# ML estimates for possibly hypothetical materials

ML-r2SCAN run on Y8Ge4Se3 (P-31m, No. 162) finished: cohesive energy = 5.2 eV/atom
ML-r2SCAN run on Pt3In8Zn (Pm-3m, No. 221) finished: cohesive energy = 3.6 eV/atom